Surrogate-model predictions

{"compound": "Fm-3m NaI(110) on F-43m InAs(110)", "method": "ML-estimated r2SCAN+rVV10", "work of separation [J/m²]": 0.55}
{"compound": "R-3m Ti5Al2C3(0001) on R-3c TeO3(01-12)", "method": "ML-estimated r2SCAN+rVV10", "remark": "this method failed a lab check: work of separation", "work of separation [J/m²]": 10.31}